A fitted model's guesses for known or invented materials (not first-principles results)

With ML-r2SCAN, we obtain for La2MgGa (space group Pmm2) a largest principal plasma frequency of 3.22 eV. Calculations on tetragonal La₂AgGa₃Ge₄ (space group P-4m2, tetragonal) with ML-r2SCAN yield a largest principal plasma frequency of 5.51 eV. Calculations on monoclinic InPt₈Mg₂ (space group C2/m, monoclinic) with ML-r2SCAN yield a largest principal plasma frequency of 3.63 eV. Calculations on trigonal YTbPd₂In₂ (space group P-3m1, trigonal) with ML-r2SCAN yield a largest principal plasma frequency of 4.84 eV. Calculations on tetragonal SrCa₂YPt (space group P4/mmm, tetragonal) with ML-r2SCAN yield a largest principal plasma frequency of 2.98 eV. With ML-r2SCAN, we obtain for orthorhombic Mg₈In₆Cu₂Sn₄Pt₂₇ (space group Imm2, orthorhombic) a largest principal plasma frequency of 4.84 eV. With ML-r2SCAN, we obtain for tetragonal Ni₄AgGa₃ (space group P4/mmm, tetragonal) a largest principal plasma frequency of 6.15 eV. Calculations on orthorhombic Ti₃Nb₃Al₂ (space group Pmmm, orthorhombic) with ML-r2SCAN yield a largest principal plasma frequency of 3.41 eV. With ML-r2SCAN, we obtain for tetragonal Sr₂YB₁₈ (space group P4/mmm, tetragonal) a largest principal plasma frequency of 3.55 eV. With ML-r2SCAN, we obtain for Ru4PdIn3 (space group P4/mmm) a largest principal plasma frequency of 4.84 eV. Calculations on Sc8SnBi3As (space group P-62m) with ML-r2SCAN+rVV10 yield a largest principal plasma frequency of 2.03 eV. With ML-r2SCAN, we obtain for orthorhombic LaZrSc₂ (space group Amm2, orthorhombic) a largest principal plasma frequency of 3.04 eV.